- BiSbSe3 (P2/m), Se migration by the vacancy mechanism, charge: -2, path: the easiest: ML-r2SCAN on a learned potential's paths barrier height for migration 0.95 eV
- Ca6Ti2Se (Fm-3m), Se migration by the interstitial mechanism, path: the easiest: ML-r2SCAN on a learned potential's paths barrier height for migration 1.02 eV
- RbKCrO4 (P21/m), diffusion of interstitial K, ion charge: 2, path: the easiest: ML-HSE06 on a learned potential's paths barrier height for migration 0.19 eV
- ScAgGa (P63/mmc), diffusion of interstitial Ga, path: the easiest: ML-r2SCAN on a learned potential's paths barrier height for migration 0.49 eV
- BeAs2 (P21/c), diffusion of interstitial As, ion charge: 2, path: the easiest: ML-r2SCAN on a learned potential's paths barrier height for migration 0.48 eV
- Ba7PbC8O24 (P3), V_O migration, ion charge: -2, path: the easiest: ML-r2SCAN on a learned potential's paths barrier height for migration 0.69 eV
- RuOsTe4 (P21212), diffusion of interstitial Te, path: the easiest: ML-r2SCAN on a learned potential's paths barrier height for migration 0.54 eV
- BaAl2O4 (P1), V_Ba migration, ion charge: 1, path: the easiest: ML-r2SCAN on a learned potential's paths barrier height for migration 1.62 eV
- Sr2Ta2O7 (Fd-3m), V_Sr migration, ion charge: 2, path: the easiest: ML-HSE06 on a learned potential's paths barrier height for migration 2.16 eV
- Fe3Mn (Pm-3n), Fe migration by the vacancy mechanism, path: the easiest: ML-r2SCAN on a learned potential's paths barrier height for migration 0.67 eV
- Pb2Sn3O8 (C2/m), V_O migration, ion charge: -2, path: the easiest: ML-HSE06 on a learned potential's paths barrier height for migration 0.81 eV
- MnNi2N3 (P21/c), V_N migration, path: the easiest: ML-r2SCAN on a learned potential's paths barrier height for migration 1.30 eV